According to ML-r²SCAN, Hf3Mo2Ti (P-3m1) has a position of the reflectivity dip of 460 nm. At the ML-r²SCAN level, Y4ZrSe3 (Im-3m) shows a position of the reflectivity dip of 446 nm.